Approximate values from a learned model for real and hypothetical materials

Formula, Symmetry, Functional, Remark, Result
Mg2TiVN4, "R-3m, rhombohedral", ML-r²SCAN, -, plasma energy 2.35 eV
amorphous Si56Nb44 oxynitride with 58% N, -, ML-r2SCAN with HSE06's shift, a learned potential made the glass; this method failed a lab check, estimated band gap energy by the Tauc method 3.15 eV
two-layer MnBi2Te4 slab, -, ML-r2SCAN+rVV10, this method failed a lab check, W_sep 0.301 J/m^2
Ga(H2AsO2)2·H2O, P21/c, ML-r²SCAN, -, estimated E_gap 4.88 eV
SnSeS, "I212121, orthorhombic", ML-r²SCAN, -, incompressibility 15.9 GPa
amorphous As45Sn20Te35, -, ML-r2SCAN+rVV10, a learned potential made the glass, density 5.60 g cm⁻³
Cr9NbAu8Sn9, "P-6, hexagonal", ML-r²SCAN, -, formation enthalpy -0.07 eV atom⁻¹
"amorphous La2O3-SiO2-Ta2O5 (32.4 mol% La2O3 and 14.7 mol% Ta2O5, balance SiO2)", -, an ML model of a learned potential, -, density 5.41 g cm⁻³
amorphous In88K6Sn6 oxide, -, ML-r2SCAN+rVV10, a learned potential made the glass, per-atom formation energy -1.78 eV atom⁻¹
UN2, "P42/mnm, tetragonal", ML-HSEsol, -, static relative permittivity 48.6
Ta2Se/1L-PdS2 junction, -, ML-r2SCAN+rVV10, -, unrelaxed work of separation W_sep 0.33 J/m^2
Pb3Zn3WO6(PO4)2, "P321, trigonal", ML-r²SCAN, -, incompressibility 74 GPa
K2MgCdSb2, "P-4m2, tetragonal", ML-HSE, -, estimated E_gap 1.15 eV
CuRuO3, "R-3m, rhombohedral", ML-r2SCAN+U, -, incompressibility 115 GPa
CaSi2Ag2I2O11, "P21, monoclinic", ML-r²SCAN, -, high-frequency relative permittivity 3.64
monolayer MoSi2N4 on VN(100), -, ML-r2SCAN+rVV10, -, unrelaxed work of separation W_sep 0.44 J/m^2